Estimates from a network trained on simulations for known or invented materials.

* CaLa$_{6}$Ga$_{2}$Co$_{4}$Ni$_{9}$ (F$\bar{4}$3m, #216): ML-r²SCAN Re(ε) at 633 nm -0.4
* WY$_{15}$ (Cmmm, #65): ML-r²SCAN Re(ε) at 633 nm -2.1
* Rh$_{2}$ZrP (Cmcm, #63): ML-r²SCAN Re(ε) at 633 nm 7.7
* FeAlIr$_{2}$ (I4/mmm, #139): ML-r²SCAN Re(ε) at 633 nm 14.4
* SrAl$_{5}$In$_{2}$ (Cmmm, #65): ML-r²SCAN Re(ε) at 633 nm -18.7
* LaYAuIn (F$\bar{4}$3m, #216): ML-r²SCAN Re(ε) at 633 nm 0.2
* Ti$_{9}$SnGe$_{4}$PN$_{5}$ (P$\bar{6}$m2, #187): ML-r²SCAN Re(ε) at 633 nm -0.6
* Sc2Pd2In3 (C2/m): ML-r²SCAN Re(ε) at 633 nm -3.6
* MgNiSn$_{2}$ (Cmcm, #63): ML-r²SCAN Re(ε) at 633 nm -6.3
* Ba15Mg8Sc4Ge3 (P4/mmm): ML-r²SCAN Re(ε) at 633 nm -2.1
* Mn$_{2}$V$_{12}$Sn$_{5}$Mo$_{5}$ (C2, #5): ML-r²SCAN Re(ε) at 633 nm 4.1
* SrPt$_{6}$B$_{4}$ (P6/mmm, #191): ML-r²SCAN Re(ε) at 633 nm 0.7
* Mg$_{3}$Rh$_{2}$IrNi$_{3}$ (P$\bar{6}$2m, #189): ML-r²SCAN Re(ε) at 633 nm -8.0
* TaFeTi (P-62m): ML-r²SCAN Re(ε) at 633 nm 4.8
* LaZn$_{2}$Ge$_{2}$ (I4/mmm, #139): ML-r²SCAN Re(ε) at 633 nm -2.2
* HfNi2Zn (P4/mmm): ML-r²SCAN Re(ε) at 633 nm 0.2
* Zr$_{2}$C (P$\bar{3}$m1, #164): ML-r²SCAN Re(ε) at 633 nm 1.1
* La$_{2}$ScAl$_{6}$P$_{2}$Pd (P$\bar{3}$m1, #164): ML-r²SCAN Re(ε) at 633 nm 5.1
* MgAu2Ag (P4/mmm): ML-r²SCAN Re(ε) at 633 nm -18.7
* La$_{2}$Pd$_{2}$GeSb (P$\bar{6}$m2, #187): ML-r²SCAN Re(ε) at 633 nm 0.0
* Y$_{5}$Bi$_{7}$Sb$_{7}$As (I4/mmm, #139): ML-r2SCAN+rVV10 Re(ε) at 633 nm -6.9
* LaAg$_{4}$Al$_{6}$ (P$\bar{6}$m2, #187): ML-r²SCAN Re(ε) at 633 nm -9.5
* Ir$_{2}$VCo$_{9}$ (P4/mmm, #123): ML-r²SCAN Re(ε) at 633 nm -8.2
* Al$_{2}$Si$_{4}$Ni$_{7}$Ir (Cmcm, #63): ML-r²SCAN Re(ε) at 633 nm 0.7
* CaMg2Al3FeRh2 (I-4m2): ML-r²SCAN Re(ε) at 633 nm -6.5
* Ca4Sc4GeRh2 (P-1): ML-r²SCAN Re(ε) at 633 nm -1.0
* BaAg2Ga5 (C2/m): ML-r²SCAN Re(ε) at 633 nm -11.6
* ZrSnSb (P4/nmm): ML-r²SCAN Re(ε) at 633 nm 13.7
* Hf$_{3}$Zr$_{3}$ScN$_{8}$ (R$\bar{3}$m, #166): ML-r²SCAN Re(ε) at 633 nm -0.3
* Cu$_{3}$Au$_{4}$Ga$_{2}$ (C2/m, #12): ML-r²SCAN Re(ε) at 633 nm -13.0
* Zr$_{2}$TaVGe$_{2}$ (Immm, #71): ML-r²SCAN Re(ε) at 633 nm 1.8
* Hf$_{4}$Bi$_{3}$Te (Pmmn, #59): ML-r²SCAN Re(ε) at 633 nm 5.8